Estimates from a network trained on simulations for materials that may not exist (not first-principles results):

With ML-r2SCAN+rVV10, we obtain for erbium antimonide (100) deposited on aluminum arsenide (110) (remark: this method failed a lab check) a W$_{sep}$ of 0.52 J m⁻².
With ML-r2SCAN+rVV10, we obtain for Pnma Bi2S3(100) on P21/m Bi2In4S9(001) (remark: this method failed a lab check) a W$_{sep}$ of 0.47 J m⁻².
Calculations on P63/mmc Tb(10-10) on R-3m Bi2GeTe4(0001) with ML-r2SCAN+rVV10 (remark: this method failed a lab check) yield a W$_{sep}$ of 2.19 J m⁻².
Calculations on silver aluminum sulfide (101) deposited on platinum(II) sulfide (110), lattice match 2 with ML-r2SCAN+rVV10 (remark: this method failed a lab check) yield a W$_{sep}$ of 1.02 J m⁻².
With ML-r2SCAN+rVV10, we obtain for titanium digermanide (010) deposited on ScAl$_{3}$N$_{4}$(010) [wurtzite (11-20)] (remark: this method failed a lab check) a W$_{sep}$ of 1.50 J m⁻².
Calculations on Pnnm RuAs2(010) on Pnnm CaCl2(110), fit 2 with ML-r2SCAN+rVV10 (remark: this method failed a lab check) yield a W$_{sep}$ of 0.38 J m⁻².
With ML-r2SCAN+rVV10, we obtain for P-4m2 AlInP2(001) [zincblende (100)] on Pnma SrHfO3(101) (remark: this method failed a lab check) a W$_{sep}$ of 1.32 J m⁻².
With ML-r2SCAN+rVV10, we obtain for P6422 TaSi2(10-11) on I41md NbP(101) (remark: this method failed a lab check) a W$_{sep}$ of 3.09 J m⁻².
With ML-r2SCAN+rVV10, we obtain for dimolybdenum boride (001) deposited on tribarium silicate (112) (remark: this method failed a lab check) a W$_{sep}$ of 0.91 J m⁻².
Calculations on R-3 ZnSnF6(01-12) on P42/mnm SnO2(110) with ML-r2SCAN+rVV10 (remark: this method failed a lab check) yield a W$_{sep}$ of 1.24 J m⁻².
Calculations on barium dititanate (001) deposited on K$_{3}$OI(100) with ML-r2SCAN+rVV10 (remark: this method failed a lab check) yield a W$_{sep}$ of 1.37 J m⁻².
With ML-r2SCAN+rVV10, we obtain for AlGaAs$_{2}$(100) [zincblende (110)] deposited on Ag$_{2}$GeS$_{3}$(100) (remark: this method failed a lab check) a W$_{sep}$ of 0.56 J m⁻².
Calculations on rhodium(110) deposited on Sr$_{4}$As$_{2}$O(001) with ML-r2SCAN+rVV10 (remark: this method failed a lab check) yield a W$_{sep}$ of 2.08 J m⁻².
With ML-r2SCAN+rVV10, we obtain for copper gallium oxide (01$\bar{1}$2) deposited on Nb$_{3}$Se$_{4}$(10$\bar{1}$0) (remark: this method failed a lab check) a W$_{sep}$ of 1.15 J m⁻².
With ML-r2SCAN+rVV10, we obtain for P63/mmc SrAgP(10-10) on Pnma MgB4(001) (remark: this method failed a lab check) a W$_{sep}$ of 1.53 J m⁻².
Calculations on magnesium selenide (100) deposited on iron platinum (001) with ML-r2SCAN+rVV10 (remark: this method failed a lab check) yield a W$_{sep}$ of 1.73 J m⁻².
Calculations on ruthenium(10$\bar{1}$0) deposited on triclinic HZO(001) [baddeleyite (001)] with ML-r2SCAN+rVV10 (remark: this method failed a lab check) yield a W$_{sep}$ of 1.97 J m⁻².
With ML-r2SCAN+rVV10, we obtain for Pmmn Ag3Sn(100) on P63/mmc MoSe2(0001) (remark: this method failed a lab check) a W$_{sep}$ of 0.47 J m⁻².
With ML-r2SCAN+rVV10, we obtain for magnesium chloride (0001) deposited on dizirconium silicide (101) (remark: this method failed a lab check) a W$_{sep}$ of 0.36 J m⁻².
With ML-r2SCAN+rVV10, we obtain for InGaN$_{2}$(100) [wurtzite (11-20)] deposited on ruthenium dioxide (100) (remark: this method failed a lab check) a W$_{sep}$ of 1.86 J m⁻².
With ML-r2SCAN+rVV10, we obtain for ScNi$_{2}$(110) deposited on BaMg$_{2}$Bi$_{2}$(10$\bar{1}$1) (remark: this method failed a lab check) a W$_{sep}$ of 1.76 J m⁻².
With ML-r2SCAN+rVV10, we obtain for Nb$_{3}$Al$_{2}$C(110) deposited on germanium(100), lattice match 2 (remark: this method failed a lab check) a W$_{sep}$ of 2.65 J m⁻².
With ML-r2SCAN+rVV10, we obtain for silver bromide (110) deposited on fcc cobalt(111) (remark: this method failed a lab check) a W$_{sep}$ of 1.67 J m⁻².
Calculations on hexagonal silicon nitride (10$\bar{1}$0) deposited on dicobalt boride (101) with ML-r2SCAN+rVV10 (remark: this method failed a lab check) yield a W$_{sep}$ of 3.16 J m⁻².